Estimates, from a fitted model

# ML-estimated band gap [eV]; ML-estimated average volume per atom [Å³]; ML-estimated low-frequency dielectric constant; ML-estimated high-frequency dielectric constant
Ga7Cu4S16 1.5 19.7 10.4 6.8
RbCu2Br3 3.7 28 6.2 3.3
SrAg0.7Pd0.3Sb 0.59 27 19.0 13
V2ZnS4 1.0 17.6 12.4 9
La0.6Bi0.4F3 (P-3c1, trigonal) 5.4 14.2 18.8 2.9
Bi0.57Sb1.43Se3 0.9 27 97 17
Ca0.59Nd1.41CoO4 1.6 12.4 22.7 4.9
TbCu2.94Ag0.06Te3 0.41 23 17.4 12
La1.41Ti0.59O2.28N0.66 2.2 14.3 67 5.9
KIn0.05Y4.95C2Cl10 2.0 25 8.1 3.7
RbSmSnO4 4.4 15.5 13.8 3.6
B6N0.1As0.9 (R-3m) 3.2 9.1 7.7 6.9
V1.98Mn0.02Mg2Se2S11 1.4 22 8.6 6.3
Cd2K12MgTe9 2.6 38 7.8 4.1
BSbSe4 1.6 26 12.8 7.4
Ba0.4Sr1.6As2Se3O2 2.0 24 20.1 6.8
Ba3Bi2O7 0.9 17.4 28.9 6.5
RbEr2Ag3Te3.75S1.25 1.4 28 14.4 7.8
CaB5.64P0.36 1.3 10.2 12.1 7.3
Al2S4Sr 5.0 23 8.6 4.4
Zn2NiP2H8N0.03O11.97 (Pnma, orthorhombic) 4.9 9.0 7.1 2.7
Ba2PtTiO6 (C2/m) 2.1 13.5 25.9 5.4
Ca3Ga2P4 1.6 22 16.8 9
Ba3In0.98Ir0.02As3 0.75 33 18.0 9